> what's the room-temperature ML-estimated Poisson's ratio ν of ZnSi₂Ni₃?
0.29